Machine-learning estimates, not calculations

ML-predicted DFT-HSE06 gives Zr-site Li adjacent to Zr-site Sr in monoclinic zirconium oxide in P21/c a pairing energy ((Li_{Zr}-Sr_{Zr})^5- formed from Li_{Zr}^3- + Sr_{Zr}^2-, isolated defects minus complex) of -0.73 eV.